A fitted model's guesses for materials that may not exist.

Crystal & Symmetry & Theory & Result \\
\hline
BiMnS2Br & Pnma, no. 62 & ML-HSE & clamped-ion dielectric permittivity ε(∞) 7.35 \\
cubic Mg$_{2}$Ge(110) on a tetragonal Ca$_{4}$Sb$_{2}$O(001) substrate & - & ML-r2SCAN+rVV10 with HSE06 band edges & valence band offset E$_{v}$(Mg$_{2}$Ge) − E$_{v}$(Ca$_{4}$Sb$_{2}$O) 0.72 eV \\